Q: What does ML-r2SCAN+rVV10 give for Fm-3m Al(100) on I4/mmm Pr2O2Te(101)?
A: The interface dipole potential step ΔV is 1.83 eV.

Task: estimate the ML-r2SCAN+rVV10 result for η′-Cu<sub>6</sub>Sn<sub>5</sub>(100) on a monoclinic HgCdO<sub>2</sub>(11-1) substrate.
Answer: interface dipole potential step ΔV 0.10 eV

Task: estimate the ML-r2SCAN+rVV10 result for P-3m1 Mg3Nb6O11(01-12) on P42/mnm TiO2(100).
Answer: interface dipole potential step ΔV -1.94 eV

Q: What does ML-r2SCAN+rVV10 give for tetragonal SnO(001) on a rhombohedral LaAlO<sub>3</sub>(10-14) substrate?
A: The interface dipole potential step ΔV is -0.05 eV.